MgMo2O7 (space group Cmmm) by ML-r²SCAN+U => electron effective mass m* 1.04 mₑ
KTaO3/Pb0.5Ba0.5ZrO3 on SrHf0.75Ti0.25O3(001) by an ML model of a dielectric-dependent hybrid + spin-orbit coupling (remark: this method failed a lab check) => valence band discontinuity ΔEv (positive if higher in KTaO3) -0.72 eV
rhombohedral KTl2In3F12(01-12) (space group R-3m) by ML-DFT (r2SCAN) => E_vac − E_VBM 7.34 eV
triclinic Mn3(P2O7)2 (space group P1) by ML-r²SCAN+U and HSE06 => ion-clamped dielectric constant 3.21